Machine-learning estimates for materials that may not exist.

Pa3MnFeSeO12 [C2/m] by ML-r2SCAN+U => isochoric specific heat at 298 K 0.340 J/(g K)
calcium cobalt carbide CaCoC2 [Cc, monoclinic] by ML-r²SCAN => isochoric specific heat at 298 K 0.590 J/(g K)
manganese gallium niobium oxide MnGaNbO6 [P4_2nm, tetragonal] by ML-r2SCAN+U => isochoric specific heat at 298 K 0.524 J/(g K)
magnesium copper oxide MgCu2O4 [I4_1/amd, tetragonal] by ML-r2SCAN+U => isochoric specific heat at 298 K 0.592 J/(g K)
Ag2PdS2O8 [P-1, triclinic] by ML-r²SCAN => isochoric specific heat at 298 K 0.434 J/(g K)
calcium lanthanum aluminum oxide CaLaAlO4 [Cmcm, orthorhombic] by ML-r²SCAN => isochoric specific heat at 298 K 0.499 J/(g K)
rubidium copper silicide Rb2CuSi [Cmcm, orthorhombic] by ML-r²SCAN => isochoric specific heat at 298 K 0.361 J/(g K)
CrOI [Pmmn, orthorhombic] by ML-r2SCAN+U+rVV10 => isochoric specific heat at 298 K 0.326 J/(g K)
praseodymium gadolinium tin oxide Pr10Gd4Sn2O23 [P4/mbm, tetragonal] by ML-r²SCAN => isochoric specific heat at 298 K 0.315 J/(g K)
Mo4GaAg2Rb3O16 [I-42d, tetragonal] by ML-r²SCAN => isochoric specific heat at 298 K 0.425 J/(g K)
sodium copper sulfide NaCu3S2 [C2/m, monoclinic] by ML-r²SCAN => isochoric specific heat at 298 K 0.504 J/(g K)
Sr7H12I2 [P-6, hexagonal] by ML-r²SCAN => isochoric specific heat at 298 K 0.362 J/(g K)
intermetallic U2NbAl9 [C2/m, monoclinic] by ML-r²SCAN => isochoric specific heat at 298 K 0.334 J/(g K)
Au3AgSc5Ba6S20 [C2/m, monoclinic] by ML-r²SCAN => isochoric specific heat at 298 K 0.339 J/(g K)
ScYIn2Te4 [P2/m] by ML-r2SCAN+rVV10 => isochoric specific heat at 298 K 0.223 J/(g K)
Ca2Hg2AsPAu2 [P-3m1, trigonal] by ML-r²SCAN => isochoric specific heat at 298 K 0.194 J/(g K)
Ca3S2Se [P-3m1, trigonal] by ML-r2SCAN+rVV10 => isochoric specific heat at 298 K 0.529 J/(g K)
cadmium carbide CdC2 [Pna2_1, orthorhombic] by ML-r²SCAN => isochoric specific heat at 298 K 0.372 J/(g K)
NiLi2Te2O8 [P-1, triclinic] by ML-r2SCAN+U => isochoric specific heat at 298 K 0.522 J/(g K)
intermetallic Ru4ZnAl5 [P4/mmm, tetragonal] by ML-r²SCAN => isochoric specific heat at 298 K 0.366 J/(g K)
PdTe2H [P2_1/c, monoclinic] by ML-r2SCAN+U => isochoric specific heat at 298 K 0.236 J/(g K)
PtMo3Se8 [P-6m2] by ML-r2SCAN+rVV10 => isochoric specific heat at 298 K 0.248 J/(g K)
Hf2CP [P6_3/mmc, hexagonal] by ML-r²SCAN => isochoric specific heat at 298 K 0.207 J/(g K)
InN5 [Pmc21] by ML-r²SCAN => isochoric specific heat at 298 K 0.551 J/(g K)